Surrogate-model predictions

Formula; Symmetry; Case; Functional; Remark; Result
B4 OZn; -; Si substituting for O next to interstitial Cl (Si_{O}–Cl_{i}); estimated HSE06; -; binding energy (positive = bound) for neutral defects 0.85 eV
anatase O2Ti; -; diffusion of the I_{O}-v_{O} complex, q = +3; ML-r2SCAN; -; migration barrier 2.25 eV
wurtzite AlN; -; diffusion of interstitial Hf, q = +2; ML-r2SCAN; -; migration barrier 1.99 eV
α-Al2O3; R-3c; S on O's site next to Y on Al's site; ML-HSE06; -; binding energy (positive = bound) for (S_{O}–Y_{Al})²⁺ formed from S_{O}²⁺ + Y_{Al}⁰ 0.79 eV
HfO2; Pca21; P substituting for O next to Y substituting for Hf (P_{O}–Y_{Hf}); ML-predicted HSE06; -; binding energy (positive = bound) for (P_{O}–Y_{Hf})⁶⁺ formed from P_{O}⁷⁺ + Y_{Hf}¹⁻ 1.49 eV
rhombohedral LaAlO3; R-3c; Sn on La's site next to a vacancy of Al; ML-estimated HSE06; shallow levels aren't counted; double donor level (2+/1+) above Ev 0.55 eV
rock salt MgO; -; Ga substituting for Mg next to interstitial C (Ga_{Mg}–C_{i}); ML-HSE06; shallow levels aren't counted; transition level (5+/3+) above Ev 1.01 eV
GaInO4Zn; P2/m; La substituting for Ga next to Li substituting for Zn (La_{Ga}–Li_{Zn}), long-range-ordered alloy; ML-HSE06; shallow levels aren't counted; acceptor level (0/1−) above Ev 0.85 eV
hexagonal La2O3; -; diffusion of the P_{La}-v_{La} complex, q = -1; surrogate r2SCAN; -; migration barrier 2.39 eV
c-Si; -; substitutional In dopant next to interstitial Be (In_{Si}–Be_{i}); ML-HSE06; shallow levels aren't counted; transition level (1+/1−) above Ev 1.03 eV
4H-silicon carbide; P6_3mc; complex formed by Se incorporated on the C sublattice and Mn incorporated on the C sublattice; surrogate HSE06; -; binding energy (positive = bound) for (Mn_{C}–Se_{C})⁰ formed from Mn_{C}¹⁻ + Se_{C}¹⁺ 0.81 eV
cubic CaF2; -; C substituting for Ca next to In substituting for Ca (C_{Ca}–In_{Ca}); ML-estimated HSE06; -; binding energy (positive = bound) for (C_{Ca}–In_{Ca})³⁻ formed from C_{Ca}²⁻ + In_{Ca}¹⁻ 2.08 eV
monoclinic O2Zr; -; C substituting for Zr next to N substituting for O (C_{Zr}–N_{O}); ML-predicted HSE06; -; binding energy (positive = bound) for (C_{Zr}–N_{O})⁷⁺ formed from C_{Zr}²⁺ + N_{O}⁵⁺ 2.7 eV
ZB InP; -; P vacancy defect next to interstitial O (v_{P}–O_{i}); surrogate HSE06; shallow levels aren't counted; transition level (3+/1+) above Ev 0.06 eV
h-BN; P63/mmc; In on B's site next to interstitial N; ML-predicted HSE06; -; binding energy (positive = bound) for (In_{B}–N_{i})²⁻ formed from In_{B}⁰ + N_{i}²⁻ 1.48 eV
ordered ferroelectric Hf0.5Zr0.5O2; -; diffusion of interstitial Fe, q = +1; ML-r2SCAN; -; migration barrier 1.94 eV